At the ML-HSE level, Zn2Cu2Ca3P4(01-13) surface [P-3m1] (from the bulk band edges) shows an ionization potential (IP) of 3.36 eV.